Machine-learning estimates, not calculations

Task: estimate the surrogate r2SCAN result for Ru_int, q = +2 in tetragonal ZrO2.
Answer: kinetic barrier to long-range diffusion 2.89 eV